## K0.5Ag0.5TaO3/BiGaO3 heterojunction on CaZr0.5Ge0.5O3(001)
an ML model of a dielectric-dependent hybrid + spin-orbit coupling results
remark: this method failed a lab check
electron barrier from the first layer into the second: 0.51 eV

## β-Al0.25Ga1.75O3/β-Al1.25In0.25Ga0.5O3 on β-Al2O3(010)
an ML model of a dielectric-dependent hybrid + spin-orbit coupling results
remark: this method failed a lab check
electron barrier from the first layer into the second: 0.47 eV

## Y0.5Bi0.5LuO3/BiScO3 heterojunction on KTaO3(001)
an ML model of a dielectric-dependent hybrid + spin-orbit coupling results
remark: this method failed a lab check
electron barrier from the first layer into the second: -0.94 eV

## KSbO3/LaAlO3 heterojunction on LaAlO3(001)
an ML model of a dielectric-dependent hybrid + spin-orbit coupling results
remark: this method failed a lab check
electron barrier from the first layer into the second: 3.95 eV

## LaAl0.75Sc0.25O3/Ba0.5Sr0.5TiO3 on Ba0.5Pb0.5TiO3(001)
an ML model of a dielectric-dependent hybrid + spin-orbit coupling results
remark: this method failed a lab check
electron barrier from the first layer into the second: -2.49 eV

## BaHf0.75Ti0.25O3/Ba0.5Pb0.5Hf0.25Sn0.75O3 heterojunction on CaSnO3(001)
an ML model of a dielectric-dependent hybrid + spin-orbit coupling results
remark: this method failed a lab check
electron barrier from the first layer into the second: 0.05 eV

## SrHfO3/Ba0.5Pb0.5Zr0.75Ti0.25O3 heterojunction on KTaO3(001)
an ML model of a dielectric-dependent hybrid + spin-orbit coupling results
remark: this method failed a lab check
electron barrier from the first layer into the second: -1.61 eV

## Sr0.5Pb0.5SnO3/PbTiO3 heterojunction on SrZrO3(001)
an ML model of a dielectric-dependent hybrid + spin-orbit coupling results
remark: this method failed a lab check
electron barrier from the first layer into the second: -0.26 eV